Machine-learning estimates, not calculations

cubic lanthanum monosulfide (100) on a titanium dioxide (112) (I41/amd) substrate / estimated r²SCAN+rVV10 (remark: this method failed a lab check: work of separation) / work per unit area to separate the interface into two free surfaces: 1.43 J/m²
hexagonal palladium silicide (10-10) on a L12 trinickel silicide (110) substrate / estimated r²SCAN+rVV10 / work per unit area to separate the interface into two free surfaces: 4.15 J/m²
tetragonal niobium arsenide (103) on a cubic MgPd(111) substrate / estimated r²SCAN+rVV10 / work per unit area to separate the interface into two free surfaces: 2.16 J/m²
Pm-3m Sc3InN(110) on I41/amd MoB(001) / estimated r²SCAN+rVV10 / work per unit area to separate the interface into two free surfaces: 2.67 J/m²
hexagonal SrPd5(0001) on a fcc thorium(100) substrate / estimated r²SCAN+rVV10 / work per unit area to separate the interface into two free surfaces: 4.39 J/m²
α-Ga(111) on a tetragonal Sr2Nb5O9(001) substrate / estimated r²SCAN+rVV10 / work per unit area to separate the interface into two free surfaces: 1.08 J/m²
R-3m NaN3(01-12) on P42/mnm SnO2(101) / estimated r²SCAN+rVV10 / work per unit area to separate the interface into two free surfaces: 0.74 J/m²
tetragonal iron platinum (101) on a titanium dioxide (110) (P42/mnm) substrate / estimated r²SCAN+rVV10 (remark: this method failed a lab check: work of separation) / work per unit area to separate the interface into two free surfaces: 0.94 J/m²
AlB2-type ThNi2(10-10) on a trigonal tantalum hemicarbide (01-11) substrate / estimated r²SCAN+rVV10 / work per unit area to separate the interface into two free surfaces: 4.12 J/m²
fcc palladium(111) on a perovskite Ti3AlC(110) substrate / estimated r²SCAN+rVV10 / work per unit area to separate the interface into two free surfaces: 5.38 J/m²
Fm-3m HoAs(100) on Fm-3m TiC(100) / estimated r²SCAN+rVV10 / work per unit area to separate the interface into two free surfaces: 1.18 J/m²
monoclinic zirconium tritelluride (001) on a cubic NiMnSb(100) substrate / estimated r²SCAN+rVV10 / work per unit area to separate the interface into two free surfaces: 1.55 J/m²
hexagonal beryllium(0001) on an orthorhombic YCuS2(100) substrate / estimated r²SCAN+rVV10 (remark: this method failed a lab check: work of separation) / work per unit area to separate the interface into two free surfaces: 0.97 J/m²
R3c BiAlO3(11-20) on Pnma Sb2S3(100) / estimated r²SCAN+rVV10 / work per unit area to separate the interface into two free surfaces: 0.61 J/m²
tetragonal copper dialuminide (110) on a CsCl-type SmRh(110) substrate / estimated r²SCAN+rVV10 / work per unit area to separate the interface into two free surfaces: 2.79 J/m²
α-V3S(100) on a cubic strontium telluride (100) substrate / estimated r²SCAN+rVV10 (remark: this method failed a lab check: work of separation) / work per unit area to separate the interface into two free surfaces: 1.35 J/m²
cubic HoTl(100) on a tetragonal Nb5Te4(110) substrate / estimated r²SCAN+rVV10 / work per unit area to separate the interface into two free surfaces: 1.84 J/m²
Fe2P-structured palladium silicide (0001)–aluminum(001) interface / estimated r²SCAN+rVV10 (remark: this method has passed no lab check, and failed one on pairs that react) / reversible work per unit area to separate the interface into two free surfaces: 3.1 J/m²
P63/mmc Er(10-10) on Fd-3m SrPd2(100) / estimated r²SCAN+rVV10 / work per unit area to separate the interface into two free surfaces: 2.95 J/m²
cubic gallium nitride (110) on a cubic ScPtSb(110) substrate / estimated r²SCAN+rVV10 / work per unit area to separate the interface into two free surfaces: 2.04 J/m²
body-centered tetragonal indium(110) on a hexagonal molybdenum monocarbide (10-10) substrate / estimated r²SCAN+rVV10 / work per unit area to separate the interface into two free surfaces: 1.88 J/m²
Pm-3m CoAl(110) on Pnma Ca3SiO(001) / estimated r²SCAN+rVV10 (remark: this method failed a lab check: work of separation) / work per unit area to separate the interface into two free surfaces: 1.44 J/m²
tetragonal Ta2Se(001) on a hexagonal Ta2AlC(0001) substrate / estimated r²SCAN+rVV10 / work per unit area to separate the interface into two free surfaces: 1.85 J/m²
hexagonal Sc5Ge3(0001) on a hexagonal LiPd(0001) substrate / estimated r²SCAN+rVV10 / work per unit area to separate the interface into two free surfaces: 3.18 J/m²